Surrogate-model predictions

## Pm-3m TaIr3(100) on Fm-3m PtIn2(111)
estimated r2SCAN+rVV10 results
work of separation: 3.14 J/m²

## body-centered cubic V(100)/rhombohedral KLaO2(10-14) interface
estimated r2SCAN+rVV10 results
remark: this method failed a lab check: work of separation
work of separation: 0.94 J/m²

## monoclinic HfO2(10-1)/rhombohedral Th3N4(0001) interface
estimated r2SCAN+rVV10 results
work of separation: 1.96 J/m²

## Cu3Au-type VIr3(111)/hexagonal Ta2GaC(0001) interface
estimated r2SCAN+rVV10 results
work of separation: 6.07 J/m²

## hexagonal TiB2(0001)/tetragonal MoSi2(110) interface
estimated r2SCAN+rVV10 results
work of separation: 5.18 J/m²

## Fd-3m MgCu2(111) on R-3m RbSmSe2(0001)
estimated r2SCAN+rVV10 results
remark: this method failed a lab check: work of separation
work of separation: 0.44 J/m²

## hexagonal Ho(10-11)/α-CaF2(111) interface
estimated r2SCAN+rVV10 results
remark: this method failed a lab check: work of separation
work of separation: 0.81 J/m²

## P4/mmm SrNb4O6(001) on Pnma Li3PO4(101)
estimated r2SCAN+rVV10 results
remark: this method failed a lab check: work of separation
work of separation: 1.22 J/m²

## cubic YSe(100)/orthorhombic SrZrO3(101) interface
estimated r2SCAN+rVV10 results
remark: this method failed a lab check: work of separation
work of separation: 1.49 J/m²

## face-centered cubic Au(111)/orthorhombic CaH2(011) interface
estimated r2SCAN+rVV10 results
remark: this method failed a lab check: work of separation
work of separation: 1.2 J/m²

## orthorhombic RuGa2(010)/rhombohedral GeSb2Te4(0001) interface
estimated r2SCAN+rVV10 results
work of separation: 0.98 J/m²

## tetragonal CaMoO4(112)/tetragonal SrWO4(112) interface
estimated r2SCAN+rVV10 results
work of separation: 1.43 J/m²

## P63/mmc Tl(0001) on Pm-3m MgPd(100)
estimated r2SCAN+rVV10 results
work of separation: 2.23 J/m²

## P21/m TaS3(10-1) on R-3m RbNdS2(10-14)
estimated r2SCAN+rVV10 results
remark: this method failed a lab check: work of separation
work of separation: 0.36 J/m²

## Pm-3m ScRh3(100) on I-42m Cu2CdSiTe4(001)
estimated r2SCAN+rVV10 results
remark: this method failed a lab check: work of separation
work of separation: 2.4 J/m²

## Sc(0001) on Y-ended YB2(0001) (aluminium diboride structure)
estimated r2SCAN+rVV10 results
remark: this method has passed no lab check, and failed one on pairs that react
work of separation: 2.28 J/m²

## CsCl-type YAg(110)/hexagonal Ti2AlC(0001) interface
estimated r2SCAN+rVV10 results
work of separation: 2.85 J/m²

## Ru(0001) coating on rutile-type TiO2(101)
estimated r2SCAN+rVV10 results
remark: this method failed a lab check: a work of adhesion's change between two substrates
work of separation: 1.73 J/m²

## CrB-type TaB(001)/hexagonal Co(10-10) interface
estimated r2SCAN+rVV10 results
work of separation: 4.18 J/m²

## SnSe(100) (Pnma)/hexagonal CaIn2P2(10-12) interface
estimated r2SCAN+rVV10 results
work of separation: 0.86 J/m²

## FeB-type TiB(210)/body-centered cubic Nb(110) interface
estimated r2SCAN+rVV10 results
work of separation: 4.42 J/m²

## cubic Cu3Au(100)/t-HfO2(001) interface
estimated r2SCAN+rVV10 results
remark: this method failed a lab check: work of separation
work of separation: 1.19 J/m²

## tetragonal ZrH2(101)/cubic RbCl(100) interface
estimated r2SCAN+rVV10 results
remark: this method failed a lab check: work of separation
work of separation: 0.25 J/m²

## P4/nmm LaCuOSe(102) on Immm LiC(101)
estimated r2SCAN+rVV10 results
work of separation: 0.86 J/m²

## cubic Li2Se(110)/tetragonal LaOCl(001) interface
estimated r2SCAN+rVV10 results
work of separation: 0.47 J/m²

## I4mm BaSrTi2O6(100) [perovskite (110)] on F-43m SiGe(110)
estimated r2SCAN+rVV10 results
work of separation: 1.6 J/m²

## WC-type ZrTe(11-20)/tetragonal CuAl2(211) interface
estimated r2SCAN+rVV10 results
work of separation: 1.89 J/m²

## Ga(010) coating on V-terminated V2AlC(0001)
estimated r2SCAN+rVV10 results
remark: this method has passed no lab check, and failed one on pairs that react
work of separation: 3.62 J/m²

## trigonal La2O2Se(01-11)/trigonal MgI2(01-11) interface
estimated r2SCAN+rVV10 results
work of separation: 0.88 J/m²

## P63/m Si3N4(0001) on Fd-3m C(111)
estimated r2SCAN+rVV10 results
work of separation: 5.14 J/m²

## Pm-3m RuAl(110) on P4/mmm MnIr(110)
estimated r2SCAN+rVV10 results
work of separation: 4.65 J/m²

## Pm-3m Ba3SnO(100) on Im-3m Ir3Ge7(100)
estimated r2SCAN+rVV10 results
work of separation: 1.93 J/m²